Calculated results with some random noise added

Task: estimate the approximate HSE06 result for a complex of N replacing an O atom and a vacancy on the O site in θ-Al2O3.
Answer: fixed-charge binding energy (q = +3) -1.38 eV

Task: estimate the approximate HSE06 result for the C_O-C_O pair in monoclinic ZrO2 (remark: a level of C_O–C_O may be missing).
Answer: location of ε(+1/0) above the valence band edge 3.94 eV

Task: estimate the approximate HSE06 result for a nearest-neighbor pair of yttrium replacing a hafnium atom and a scandium atom occupying a hafnium site in m-HfO2 (remark: the host may rearrange around Sc_Hf–Y_Hf(+1); the host may rearrange around Sc_Hf(+1)).
Answer: defect-pair binding energy for Sc_Hf(+1) + Y_Hf(0) → Sc_Hf–Y_Hf(+1) 1.35 eV

Q: What does approximate HSE06 give for a H interstitial beside Ta replacing a Hf atom in HfZrO4 (space group Pc) (an ordered alloy)?
A: The transition level below conduction band (-1/-2) is 0.93 eV.

Q: What does approximate HSE06 hybrid DFT give for F on C's site next to vanadium (V, which isn't a vacancy) on Si's site in 4H-SiC (space group P63mc)?
A: The binding energy of the complex for n-type limit, EF = Ec (positive means attraction) is 1.71 eV.

Q: What does approximate HSE06 give for interstitial C atoms [0] in Ga2O3 (β-phase)?
A: The migration barrier (along [0 1 0]) is 1.5 eV.

Task: estimate the approximate r2SCAN result for the interstitial Mo atom, q = +3 in bixbyite In2O3 (unpaired electrons: 3) (remark: At the lowest form or the saddle a carrier is only weakly bound, and spreads over much of the supercell).
Answer: rate-limiting migration barrier (in all three dimensions) 2.41 eV